Neural-network predictions for real and hypothetical materials (not simulated directly):

Cl8 K1 Na1 Sc2 (space group #10) / ML-r2SCAN+rVV10 / valence-band hole effective mass 4.7 m_0
Cl12 Fe1 Sb1 Y4 (space group #123) / ML-r2SCAN+U+rVV10 / valence-band hole effective mass 2.40 m_0
K1 Na1 Po1 (space group #62) / ML-r2SCAN+rVV10 / valence-band hole effective mass 1.55 m_0
yttrium difluoride (space group #52) / an ML model of a calculation of effective masses (r2SCAN on HSE06's structure, without spin-orbit coupling) / average effective mass of holes 3.01 m_0
Hf1 K2 N4 U1 (space group #10) / ML-DFT (r2SCAN) / valence-band hole effective mass 1.03 m_0
C19H14BrN (space group #2) / ML-r2SCAN+rVV10 / valence-band hole effective mass 7.7 m_0
Al2 Ca1 Mn1 O6 (space group #166) / ML-r2SCAN+U+rVV10 / valence-band hole effective mass 2.95 m_0
K4Rb4NaZn2H13 (space group P-3m1) / ML-DFT (r2SCAN) / valence-band hole effective mass 2.11 m_0